Surrogate-model predictions for known or invented materials (not first-principles results):

Crystal & Space group & Case & Functional & Result \\
\hline
RhAl2Ni9 & R-3m & Rh and Al on each other's sites, charge: 0 & ML-r²SCAN & antisite pair formation energy (nearby sites) 0.50 eV \\
CaTiO$_{3}$(001)–Re(0001) interface & - & - & ML-r2SCAN+rVV10 with HSE06 band edges & n-type SBH 0.17 eV \\